Surrogate-model predictions

formula, method, remark, work of separation W_sep [J m-2]
tetragonal MoSi2(101)/hexagonal Sm(0001) interface, ML-predicted r²SCAN+rVV10, -, 3.49
cubic RuS2(100)/orthorhombic Cs2Se3(010) interface, ML-predicted r²SCAN+rVV10, -, 0.56
monoclinic NdS2(100)/tetragonal SnF4(001) interface, ML-predicted r²SCAN+rVV10, -, 0.77
cubic YPt3(110)/zircon-type CaCrO4(101) interface, ML-predicted r²SCAN+rVV10, this method failed a lab check: work of separation, 1.94
tetragonal Mo2B(001)/tetragonal ZrS(001) interface, ML-predicted r²SCAN+rVV10, -, 3.02
cubic SrPd2(111)/cubic TmAu(111) interface, ML-predicted r²SCAN+rVV10, -, 2.43
α-Pa(110)/cubic K2PtCl6(100) interface, ML-predicted r²SCAN+rVV10, this method failed a lab check: work of separation, 1.66
C15 YPt2(111)/hexagonal Zr(10-10) interface, ML-predicted r²SCAN+rVV10, -, 4.38
Pm-3m CoGa(111) on P42/mnm RuO2(101), ML-predicted r²SCAN+rVV10, -, 2.82
ZrSi2-type HfGe2(010)/cubic HoTe(100) interface, ML-predicted r²SCAN+rVV10, -, 1.59
hexagonal Cr2AlC(10-10)/bcc Na(100) interface, ML-predicted r²SCAN+rVV10, -, 1.04
cubic YZn(100)/cubic Lu2Ti2O7(100) interface, ML-predicted r²SCAN+rVV10, this method failed a lab check: work of separation, 2.08